Estimated by a model fitted to DFT

Formula & Symmetry & System & Method & Remark & Result \\
\hline
4H-silicon carbide & P63mc & Mg–Be defect pair (Mg_Si–Be_C) & surrogate DFT-HSE06 & shallow levels aren't counted & trap level E_t − E_v (1−/0) 1.21 eV \\
beta-Ga2O3 & C2/m & Sc on Ga's site next to interstitial N & ML-DFT-HSE06 & shallow levels aren't counted & trap level E_t − E_v (1+/2+) 1.27 eV \\
rock-salt magnesia & Fm-3m & migration of the Na interstitial, +1 charge state & ML-estimated DFT-r2SCAN & - & migration barrier 1.06 eV \\
rhombohedral lanthanum aluminum oxide & - & vacancy–C defect pair (V_O–C_La) & ML-DFT-HSE06 & shallow levels aren't counted & trap depth E_c − E_t (5−/4−) 0.2 eV \\
silicon-I & - & Pd–Ge defect pair (Pd_Si–Ge_Si) & ML-predicted DFT-HSE06 & - & complex binding energy (positive = bound) for Ge_Si× + Pd_Si× ⇌ (Ge_Si-Pd_Si)× 0.1 eV \\
cuprite dicopper oxide & Pn-3m & migration of the Co interstitial, +1 charge state & ML-predicted DFT-HSE06 & - & migration barrier 0.69 eV \\
α-quartz silicon dioxide & P3221 & Ca–As defect pair (Ca_Si–As_Si) & ML-DFT-HSE06 & - & complex binding energy (positive = bound) for neutral defects 3.96 eV \\
zinc-blende indium(III) phosphide & - & N–Ag defect pair (N_P–Ag_In) & surrogate DFT-HSE06 & - & complex binding energy (positive = bound) for Ag_In′ + N_P× ⇌ (Ag_In-N_P)′ 0.22 eV \\
c-boron nitride & - & vacancy–Mg defect pair (V_N–Mg_B) & ML-predicted DFT-HSE06 & - & complex binding energy (positive = bound) for Mg_B′ + V_N•• ⇌ (Mg_B-V_N)• 3.79 eV \\
2H-tungsten disulphide & - & Y–P defect pair (Y_W–P_W) & ML-predicted DFT-HSE06 & shallow levels aren't counted & trap depth E_c − E_t (2−/1−) 0.79 eV \\
antiferrodistortive strontium titanium oxide & - & vacancy–Ge defect pair (V_O–Ge_Sr) & ML-estimated DFT-HSE06 & - & complex binding energy (positive = bound) for Ge_Sr•• + V_O•• ⇌ (Ge_Sr-V_O)•••• 0.26 eV \\
wurtzite AlN & P63mc & As on N's site next to P on Al's site & surrogate DFT-HSE06 & - & complex binding energy (positive = bound) for neutral defects 1.3 eV \\